According to ML-r2SCAN+rVV10, cubic CaHCl2 (space group I2_13) has a shear modulus of 9.0 GPa. According to ML-r2SCAN, monoclinic Ca4Mg6Zn12Sb2Rh3 (space group P2/m) has a shear modulus of 34.7 GPa.